PdTe₂/1L PdS₂ was studied in ML-r2SCAN+rVV10 with HSE06 band edges (remark: this method failed a lab check), where its Schottky barrier height for electrons equals 0.7 eV. Within ML-r2SCAN+rVV10 with HSE06 band edges, PdBi₂/1L SnSe (remark: this method failed a lab check) is found to have a Schottky barrier height for electrons of 0.6 eV. Within ML-r2SCAN+rVV10 with HSE06 band edges, RhTe₂/1L MoSe₂ (remark: this method failed a lab check) is found to have a Schottky barrier height for electrons of 1.0 eV. Within ML-r2SCAN+rVV10 with HSE06 band edges, Rh(111)/1L SnSe₂ (remark: this method failed a lab check) is found to have a Schottky barrier height for electrons of 0.1 eV.